Rough figures, taken from calculations and perturbed at random

m-HfO2, nearest-neighbour pair of the W_Hf substitutional defect and substitutional Ca on the Hf site / approximate HSE06 / thermodynamic 0/-1 level above the valence band: 3.36 eV
alpha-Al2O3 [R-3c], complex of the O interstitial and C occupying one Al site at nearest-neighbour separation / approximate HSE06 (remark: the host may rearrange around C_Al–O_i(+3)) / thermodynamic +3/+2 level above the valence band: 0.2 eV
diamond cubic Si, Sb substituting for Si next to interstitial N / approximate HSE06 / fixed-charge binding energy (q = +1): 0.53 eV
4H-SiC, O on C's site next to interstitial F / approximate HSE06 (remark: at or just beyond a band edge in HSE06) / ε(0/-1) above the valence band maximum: 3.58 eV
Hf0.5Zr0.5O2 in hafnia's polar orthorhombic form, with Hf and Zr in alternate (001) planes, C at a site normally held by O directly beside substitutional C on the O site / approximate HSE06 (remark: a level of C_O–C_O may be missing) / binding energy (positive if they attract) (between neutral defects): 4.42 eV